Estimated by a model fitted to DFT

P on Ge's site next to interstitial Mn in diamond-cubic Ge (space group Fd-3m) was studied in estimated DFT-HSE06, where its pair binding energy (energy cost of separating the pair) for P_Ge• + Mnᵢ× → (P_Ge-Mnᵢ)• equals 0.16 eV.
Within ML-estimated DFT-HSE06, the Y–C complex (Y_In–C_In) in CuAu-I ordered GaInAs₂ (space group P4̄m2, No. 115) (chemically ordered alloy) is found to have a pair binding energy (energy cost of separating the pair) for C_In• + Y_In× → (C_In-Y_In)• of 0.24 eV.
The Sn–Sn complex (Sn_Zn–Sn_In) in monoclinic IGZO (space group P2/m, No. 10) (chemically ordered alloy) was studied in ML-predicted DFT-HSE06, where its pair binding energy (energy cost of separating the pair) for Sn_In• + Sn_Zn•• → (Sn_In-Sn_Zn)••• equals -0.59 eV.
P on Hf's site next to Sn on Hf's site in monoclinic HfO2 (space group P21/c) was studied in ML-estimated DFT-HSE06, where its pair binding energy (energy cost of separating the pair) for EF at midgap equals 0.28 eV.
Within ML-predicted DFT-HSE06, Bi on C's site next to Sc on Si's site in 4H-SiC (space group P63mc) is found to have a pair binding energy (energy cost of separating the pair) for Bi_C•• + Sc_Si× → (Bi_C-Sc_Si)•• of 1.41 eV.
The Nb–Mg complex (Nb_Zn–Mg_Zn) in sphalerite zinc telluride was studied in ML-predicted DFT-HSE06, where its pair binding energy (energy cost of separating the pair) for Mg_Zn× + Nb_Zn• → (Mg_Zn-Nb_Zn)• equals 0.1 eV.
Within ML-DFT-HSE06, Si on O's site next to interstitial Mn in HfZrO4 (space group Pc) (an ordered alloy) is found to have a pair binding energy (energy cost of separating the pair) for Si_O• + Mnᵢ• → (Si_O-Mnᵢ)•• of 1.58 eV.
Within estimated DFT-HSE06, the C–Be complex (C_Sc–Be_Sc) in cubic scandium oxide (space group Ia3̄, No. 206) is found to have a pair binding energy (energy cost of separating the pair) for EF at the CBM of -0.16 eV.
The Y–P complex (Y_Si–P_Si) in α-quartz silica (space group P3₂21, No. 154) was studied in ML-predicted DFT-HSE06, where its pair binding energy (energy cost of separating the pair) for EF at the CBM equals 0.35 eV.
Within ML-DFT-HSE06, Ba on Si's site next to a vacancy of Si in zinc-blende SiGe (space group F-43m) (an ordered alloy) is found to have a pair binding energy (energy cost of separating the pair) for Ba_Si× + Vac_Si× → (Ba_Si-Vac_Si)× of 1.85 eV.
The Zr–Si complex (Zr_Zn–Si_O) in B4 zinc oxide was studied in ML-DFT-HSE06, where its pair binding energy (energy cost of separating the pair) for Si_O•• + Zr_Zn•• → (Si_O-Zr_Zn)•••• equals -1.2 eV.
Within ML-DFT-HSE06, the vacancy–Ni complex (Vac_O–Ni_Ge) in rutile germanium dioxide is found to have a pair binding energy (energy cost of separating the pair) for Ni_Ge′′ + Vac_O× → (Ni_Ge-Vac_O)′′ of 0.91 eV.
Within ML-predicted DFT-HSE06, C on O's site next to interstitial Fe in ZrSiO4 (space group I41/amd) is found to have a pair binding energy (energy cost of separating the pair) for C_O•• + Feᵢ•• → (C_O-Feᵢ)•••• of 0.66 eV.
Within surrogate DFT-HSE06, the Zn–W complex (Zn_Al–W_Al) in 2H-aluminum nitride is found to have a pair binding energy (energy cost of separating the pair) for W_Al•• + Zn_Al′ → (W_Al-Zn_Al)• of 1.09 eV.
Within ML-predicted DFT-HSE06, the I–Ag complex (I_O–Ag_Al) in rhombohedral lanthanum aluminate (space group R3̄c, No. 167) is found to have a pair binding energy (energy cost of separating the pair) for EF at the VBM of 0.79 eV.
Ta on Ga's site next to interstitial Cu in β-Ga2O3 (space group C2/m) was studied in ML-estimated DFT-HSE06, where its pair binding energy (energy cost of separating the pair) for Ta_Ga× + Cuᵢ′ → (Ta_Ga-Cuᵢ)′ equals 0.63 eV.